Estimates, from a fitted model

ML-estimated volume per atom [Å³]:
CsO4S4Cl2 is 22.7
As3CsMg2O12Zn2 (C2/c, no. 15) is 14.27
AlK5O4 is 18.44
Ba6Fe2Co11O26 is 12.92
RbIn2Ag3Te5 is 31.9
Na3Tl is 30.7
Te3P2SO2F12 is 17.60
Ba2KN is 44.1
HNa3O4Te is 14.01
YPdAg (P-62m) is 20.1
Ag2F12I12 is 26.1
GdPdSi is 19.00
Ba3FeMnO6 is 15.58
Bi6Ca3O16 is 14.75
Sm4Sn2Te3O7 is 18.70
CoNd2O5Sr is 13.99
C2Pt2Sr is 16.45
Nb6O26Si4Sr3 is 13.38
C3La5S is 23.6
Ca2Pd is 27.8
AgC2F6O4RbSe2 is 15.81
B6Fe21Y2 is 11.40
CeCuSSe is 21.3
O11P2Se2 is 12.27